Estimates from a network trained on simulations for real and hypothetical materials.

Task: estimate the ML-DFT-r2SCAN result for amorphous SiO2/HfO2 with an oxide layer of U, at 10.9×10¹⁴ cations/cm² (remark: a learned potential made the glass; this method failed a lab check; the HfO2 is largely crystalline).
Answer: gate threshold voltage shift -0.26 V

Q: What does ML-DFT-r2SCAN give for amorphous SiO2/HfO2 with an oxide layer of 75% Ga and 25% Y (remark: a learned potential made the glass; this method failed a lab check; the HfO2 is largely crystalline)?
A: The gate threshold voltage shift is -0.03 V.

Task: estimate the ML-DFT-r2SCAN result for the a-SiO2/a-HfO2 interface with Ce–Sc oxide interlayer (cation ratio 50:50) (remark: a learned potential made the glass; this method failed a lab check; the HfO2 is largely crystalline).
Answer: gate threshold voltage shift -0.38 V

Q: What does ML-DFT-r2SCAN give for the a-SiO2/a-HfO2 interface with Gd–Ba oxide interlayer (cation ratio 75:25) (remark: a learned potential made the glass; this method failed a lab check; the HfO2 is largely crystalline)?
A: The gate threshold voltage shift is -0.75 V.